Output of a DFT surrogate for materials that may not exist

Mg-Sc-O glass (cation ratio Mg:Sc = 84:16) by ML-r²SCAN+rVV10 (remark: a learned potential made the glass) => elastic modulus 126 GPa
hafnium zirconium strontium aluminum oxide glass (Hf0.65Zr0.19Sr0.1Al0.06O1.87) by ML-r²SCAN+rVV10 (remark: a learned potential made the glass) => elastic modulus 133 GPa
amorphous Sn52Al25In23 oxide by ML-r²SCAN+rVV10 (remark: a learned potential made the glass) => elastic modulus 132 GPa
Se-Si-Ge glass (32 at.% Si and 10 at.% Ge, balance Se) by ML-r²SCAN+rVV10 (remark: a learned potential made the glass) => elastic modulus 17 GPa
B-Al-Si-Fe glass (27 at.% Al, 20 at.% Si and 13 at.% Fe, balance B) by ML-DFT (r2SCAN) (remark: a learned potential made the glass; the modulus is about 15% above a fully relaxed glass's) => elastic modulus 159 GPa
SiAlON glass (27.1 at.% Si, 9 at.% Al, 56.2 at.% O and 7.7 at.% N) by ML-r²SCAN+rVV10 (remark: a learned potential made the glass) => elastic modulus 96 GPa
aluminum zirconium lanthanum oxide glass (Al0.6Zr0.34La0.06O1.67) by ML-r²SCAN+rVV10 (remark: a learned potential made the glass) => elastic modulus 138 GPa
hafnium aluminum zirconium silicon oxide glass (Hf0.5Al0.26Zr0.18Si0.06O1.87) by ML-r²SCAN+rVV10 (remark: a learned potential made the glass) => elastic modulus 144 GPa
tin zinc aluminum oxide glass (Sn0.4Zn0.37Al0.23O1.515) by ML-r²SCAN+rVV10 (remark: a learned potential made the glass) => elastic modulus 123 GPa
Te-Ge-Si-Se glass (41 at.% Ge, 12 at.% Si and 5 at.% Se, balance Te) by ML-r²SCAN+rVV10 (remark: a learned potential made the glass) => elastic modulus 31 GPa
amorphous Ti25Te75 by ML-r²SCAN+rVV10 (remark: a learned potential made the glass) => elastic modulus 26 GPa
calcium silicon aluminum oxide glass (Ca0.42Si0.33Al0.25O1.455) by ML-r²SCAN+rVV10 (remark: a learned potential made the glass) => elastic modulus 79 GPa
LaON glass (45.6 at.% La, 26.7 at.% O and 27.8 at.% N) by ML-r²SCAN+rVV10 (remark: a learned potential made the glass) => elastic modulus 63 GPa
hafnium aluminum silicon oxide glass (Hf0.69Al0.17Si0.14O1.915) by ML-r²SCAN+rVV10 (remark: a learned potential made the glass) => elastic modulus 138 GPa
Co-N-W glass (21 at.% N and 5 at.% W, balance Co) by ML-DFT (r2SCAN) (remark: a learned potential made the glass; the modulus is about 15% above a fully relaxed glass's) => elastic modulus 159 GPa
Te-Se-Ge glass (26 at.% Se and 19 at.% Ge, balance Te) by ML-r²SCAN+rVV10 (remark: a learned potential made the glass) => elastic modulus 17 GPa